CaAl2SnS6 in C2/c by ML-r2SCAN+rVV10 => conduction-band effective mass 0.46 m0
Ag3CsO2 in No. 72 by ML-r2SCAN meta-GGA => conduction-band effective mass 1.02 m0
SnSr2Se5 in No. 18 by ML-r2SCAN meta-GGA => conduction-band effective mass 0.45 m0
Mo6Cu10Mn3MgO35 in No. 8 by ML-r2SCAN+U => conduction-band effective mass 7.8 m0
ZnSr2SbAs in No. 36 by ML-r2SCAN+rVV10 => conduction-band effective mass 0.37 m0
TiInLaBaO6 in No. 13 by ML-r2SCAN+U => conduction-band effective mass 3.4 m0
Cr4FeAgS8 in No. 216 by ML-r2SCAN meta-GGA => conduction-band effective mass 3.9 m0
Cr2S3O12 in No. 14 by ML-r2SCAN+U => conduction-band effective mass 7.4 m0
PuRb3Sb2O8 in No. 164 by ML-r2SCAN meta-GGA => conduction-band effective mass 0.69 m0
TcCaAc2O6 in No. 14 by ML-r2SCAN meta-GGA => conduction-band effective mass 3.2 m0
CsInCl2 in C2/m by ML-r2SCAN+rVV10 => conduction-band effective mass 0.75 m0
Al8MgSr2As2O19 in No. 63 by ML-r2SCAN meta-GGA => conduction-band effective mass 1.71 m0